Crystal  Space group  Theory  Elastic constant (C12) [GPa]
La2Mg2Ni15  R-3m  ML-DFT-r2SCAN  107
Hf3Zn2Ga4  C2/m  ML-DFT-r2SCAN  88
BaMg5Zr5CuPd8  #123  ML-DFT-r2SCAN  69
Mg2Bi3Sn  P4/mmm  ML-DFT-r2SCAN  44
Zn5Al2S8  #119  ML-DFT-r2SCAN  35
La2AsSe  #166  ML-DFT-r2SCAN  36
Y2CoMo3  #166  ML-DFT-r2SCAN  111
KNaNdTaO5  #129  ML-DFT-r2SCAN  43
LaGa3FeCu5Au6  #119  ML-DFT-r2SCAN  100
Mg2AgAl  #194  ML-DFT-r2SCAN  53
Ta2NiIn  #99  ML-DFT-r2SCAN  121
Nd2RhCu2  #12  ML-DFT-r2SCAN  65
HfCoAl  #63  ML-DFT-r2SCAN  102
La2Al2Cl  #194  ML-r2SCAN+rVV10  34
NbZnGa2  #119  ML-DFT-r2SCAN  123
Ba19Sr6Mg3Ge3Ru  Cm  ML-DFT-r2SCAN  7
ordered Hf0.5Zr0.5Mn2  #186  ML-DFT-r2SCAN  20
Ce2MoPd  P4/mmm  ML-DFT-r2SCAN  70
Ba3YPd8  R3m  ML-DFT-r2SCAN  73
Ta3Mn3In2GaO18  #49  ML-r2SCAN+U  114
Ca4Ge3Pd3Ru2  R-3m  ML-DFT-r2SCAN  65
EuPSe3  #14  ML-r2SCAN+rVV10  23
DyPdAuSi2  #119  ML-DFT-r2SCAN  78
Ca5Sn3F22  #18  ML-DFT-r2SCAN  42
YHf2Fe3  P4/mmm  ML-DFT-r2SCAN  56
LaRuIr  #74  ML-DFT-r2SCAN  139
Ta2Nb5Au7  #122  ML-DFT-r2SCAN  159
Ca3InBi3  #198  ML-r2SCAN+rVV10  22
Mg8Au2Ga  #12  ML-DFT-r2SCAN  36
Zr2V2TeSe  P4mm  ML-DFT-r2SCAN  66
KMg4Te4I  #198  ML-r2SCAN+rVV10  18
ZnIn4Si5  #123  ML-DFT-r2SCAN  46